Estimates for ideal, clean interfaces

rhombohedral PdCoO₂(0001) grown on A-Nd₂O₃(0001) / surrogate r2SCAN+rVV10 (remark: this method failed a lab check: work of separation) / work of separation: 2.52 J/m²
orthorhombic ScSi(111) grown on tetragonal TlInSe₂(211) / surrogate r2SCAN+rVV10 (remark: this method failed a lab check: work of separation) / work of separation: 0.98 J/m²
P63/mmc Er(10-10) on Pnnm FeP2(101) / surrogate r2SCAN+rVV10 (remark: this method failed a lab check: work of separation) / work of separation: 3.78 J/m²
tetragonal CuGaS₂(110) grown on cubic ScPtSb(110) / surrogate r2SCAN+rVV10 / work of separation: 1.27 J/m²
cubic Nb₃Ge(100) grown on orthorhombic MgSiN₂(010) / surrogate r2SCAN+rVV10 (remark: this method failed a lab check: work of separation) / work of separation: 2.83 J/m²
Pm-3m Cu3Au(100) on Fm-3m Rh(110) / surrogate r2SCAN+rVV10 / work of separation: 4.33 J/m²
tetragonal Ta₃B₂(110) grown on α-BaCu₂Se₂(001) / surrogate r2SCAN+rVV10 (remark: this method failed a lab check: work of separation) / work of separation: 3.16 J/m²
cubic TbHg(110) grown on orthorhombic Sr₂SnS₄(100) / surrogate r2SCAN+rVV10 (remark: this method failed a lab check: work of separation) / work of separation: 1.67 J/m²
hexagonal PdTe(101̄0) grown on tetragonal AlGaAs₂(001) [zincblende (100)] / surrogate r2SCAN+rVV10 (remark: this method failed a lab check: work of separation) / work of separation: 0.75 J/m²
tetragonal TiAl₃(112) grown on MAX-phase Ti₂GaN(0001) / surrogate r2SCAN+rVV10 / work of separation: 4.1 J/m²
tetragonal TaO₂(110) grown on hexagonal AuSn(101̄1) / surrogate r2SCAN+rVV10 / work of separation: 1.21 J/m²
Fm-3m Rh(110) on Immm Li2PdO2(001) / surrogate r2SCAN+rVV10 (remark: this method failed a lab check: work of separation) / work of separation: 1.64 J/m²
rhombohedral Ti₅Al₂C₃(0001) grown on tetragonal LaOF(101) / surrogate r2SCAN+rVV10 (remark: this method failed a lab check: work of separation) / work of separation: 1.58 J/m²
cubic ScNiSb(110) grown on sulvanite-type Cu₃TaTe₄(110) / surrogate r2SCAN+rVV10 / work of separation: 1.15 J/m²
Cu(001) on Y-ended YB2(11−21) (aluminium diboride structure) / surrogate r2SCAN+rVV10 (remark: this method has passed no lab check, and failed one on pairs that react) / work of separation: 2.73 J/m²
cubic CdS(110) grown on orthorhombic SrN₆(011) / surrogate r2SCAN+rVV10 / work of separation: 0.55 J/m²
tetragonal AcOBr(001) grown on cubic FeSi(100) / surrogate r2SCAN+rVV10 / work of separation: 0.91 J/m²
hexagonal Re(101̄0) grown on pyrite-type PdSb₂(111) / surrogate r2SCAN+rVV10 / work of separation: 2.89 J/m²
interface between Ca(111) and rhombohedral trifluoride-structured AlF₃(011̄2) / surrogate r2SCAN+rVV10 (remark: this method failed a lab check: a work of adhesion's change between two substrates) / work of separation: 1.08 J/m²
orthorhombic Nb₅B₆(010) grown on monoclinic TaON(111̄) / surrogate r2SCAN+rVV10 (remark: this method failed a lab check: work of separation) / work of separation: 3.3 J/m²
orthorhombic TcP₃(100) grown on orthorhombic Si₂N₂O(110) / surrogate r2SCAN+rVV10 / work of separation: 1.53 J/m²
cubic Laves phase LuIr₂(111) grown on hexagonal BaAgP(0001) / surrogate r2SCAN+rVV10 (remark: this method failed a lab check: work of separation) / work of separation: 1.26 J/m²
Pm-3m NdCd(110) on I41/amd WB(001) / surrogate r2SCAN+rVV10 / work of separation: 2.9 J/m²
TiSi₂(010) (Fddd) grown on body-centered cubic V(110) / surrogate r2SCAN+rVV10 / work of separation: 4.55 J/m²
tetragonal W₂B(001) grown on fluorite-type PtIn₂(111) / surrogate r2SCAN+rVV10 / work of separation: 2.96 J/m²
body-centered cubic Ta(110) grown on orthorhombic AlInN₂(110) [wurtzite (10-10)] / surrogate r2SCAN+rVV10 (remark: this method failed a lab check: work of separation) / work of separation: 3.08 J/m²
interface between Pb(111) and GeO₂(110) (rutile type) / surrogate r2SCAN+rVV10 (remark: this method failed a lab check: a work of adhesion's change between two substrates) / work of separation: 0.72 J/m²
orthorhombic CoB(110) grown on t-HfO₂(100) / surrogate r2SCAN+rVV10 (remark: this method failed a lab check: work of separation) / work of separation: 1.96 J/m²
cubic Yb(111) grown on inverse perovskite Ti₃InN(111) / surrogate r2SCAN+rVV10 / work of separation: 2.08 J/m²
tetragonal Ta₃B₂(100) grown on tetragonal CoPt(100) / surrogate r2SCAN+rVV10 / work of separation: 4.7 J/m²
cubic LaN(100) grown on orthorhombic As₂O₅(100) / surrogate r2SCAN+rVV10 / work of separation: 2.63 J/m²
P213 PtAl(111) on P63/mmc WSe2(0001) / surrogate r2SCAN+rVV10 (remark: this method failed a lab check: work of separation) / work of separation: 0.91 J/m²